Rough figures, taken from calculations and perturbed at random.

With exchange and correlation described by approximate HSE06, the metastable E_CBM - E(+2/+1) for a phosphorus vacancy defect paired with substitutional carbon on the phosphorus site in ZB InP is 0.9 eV.
Within approximate HSE06, the metastable E_CBM - E(0/-1) for Ge on Si's site next to P on Si's site in alpha-quartz SiO2 (P3221) (remark: the host may rearrange around Ge_Si–P_Si(-1)) comes to about 2.40 eV.
The approximate HSE06 metastable E_CBM - E(-1/-2) for Mg on Hf's site next to interstitial F in monoclinic HfO2 (P21/c) (remark: Mg_Hf–F_i(-1) can rearrange into a lower defect; Mg_Hf–F_i can rearrange into a lower defect) is 3.11 eV.
Density functional theory with approximate HSE06 puts the metastable E_CBM - E(-4/-5) for substitutional titanium on the hafnium site paired with substitutional aluminum on the hafnium site in ferroelectric orthorhombic HfO2 at 0.1 eV.
In approximate HSE06, the metastable E_CBM - E(+1/0) associated with hydrogen in an interstitial position paired with substitutional fluorine on the oxygen site in cubic Sc2O3 is about 4.3 eV.
The short answer is that the approximate HSE06 metastable E_CBM - E(+4/+3) for substitutional lanthanum on the zirconium site paired with substitutional carbon on the oxygen site in monoclinic ZrO2 (P21/c, No. 14) is 2.43 eV.
Evaluating the metastable E_CBM - E(+2/+1) for an oxygen vacancy defect paired with substitutional carbon on the oxygen site in monoclinic HfO2 (P21/c, No. 14) with approximate HSE06 gives about 2.72 eV.
Going by approximate HSE06, the metastable E_CBM - E(+2/+1) for hydrogen in an interstitial position paired with a phosphorus vacancy defect in zinc-blende GaP (F-43m, No. 216) (remark: v_P–H_i can rearrange into a lower defect) should be about 1.04 eV.
Method: approximate HSE06; property: metastable E_CBM - E(-1/-2); structure: hydrogen in an interstitial position paired with substitutional magnesium on the aluminum site in α-Al2O3 (R-3c, No. 167); value: 2.76 eV.
What does approximate HSE06 give for the metastable E_CBM - E(+2/+1) of substitutional phosphorus on the tellurium site paired with substitutional nitrogen on the tellurium site in sphalerite ZnTe (remark: the host may rearrange around N_Te–P_Te(+2); a lower state of N_Te–P_Te(+1) may be missing)? about 1.5 eV.
System: Al on Si's site next to Si on N's site in beta-Si3N4 (P63/m); functional: approximate HSE06; metastable E_CBM - E(0/-1): 1.51 eV.
Property: metastable E_CBM - E(-3/-4); system: hydrogen in an interstitial position paired with an aluminum vacancy defect in alpha-Al2O3 (R-3c, No. 167) (remark: the host may rearrange around v_Al–H_i(-4); v_Al–H_i(-4) may not be converged); approximate HSE06 value: 2.2 eV.
The approximate HSE06 result for the metastable E_CBM - E(+1/0) of an oxygen vacancy defect paired with substitutional gallium on the zirconium site in monoclinic ZrO2 is 0.7 eV.
